| formula | symmetry | theory | total (electronic + ionic) dielectric constant |
|---|---|---|---|
| Fe2C2P3H3F5 | C2/c | ML-r2SCAN+U and HSE06 | 5.9 |